# Estimates from a network trained on simulations for materials that may not exist

With ML-r2SCAN meta-GGA, we obtain for Cs₂W₂O₇ (cesium ditungstate) (space group C2/c, monoclinic) an electronic contribution to the dielectric constant from r2SCAN of 2.7.

Calculations on InZr₃SbTe₅ (space group I4̄3m, cubic) with ML-r2SCAN meta-GGA yield an ε_inf of 24.

Calculations on BeGeSi₂As₂ (space group Cmc2₁, orthorhombic) with ML-r2SCAN meta-GGA yield an electronic contribution to the dielectric constant from r2SCAN of 11.

With ML-r2SCAN+U and HSE06, we obtain for Cd₂CaRb₂CsF₉ (space group C2/c, monoclinic) an ε_inf of 2.2.

With ML-r2SCAN meta-GGA, we obtain for WVCsO₆ (space group P2₁2₁2₁, orthorhombic) an electronic contribution to the dielectric constant from r2SCAN of 4.0.

With ML-HSE06 hybrid DFT, we obtain for Ce8Pt2HfO20 (space group C2) an ε_inf of 6.0.

With ML-r2SCAN meta-GGA, we obtain for Hf₂₄Si₇CO₆₄ (space group P4̄2m, tetragonal) an electronic contribution to the dielectric constant from r2SCAN of 4.2.

With ML-r2SCAN meta-GGA, we obtain for ZnAl2SiP4 (space group I-42m) an electronic contribution to the dielectric constant from r2SCAN of 8.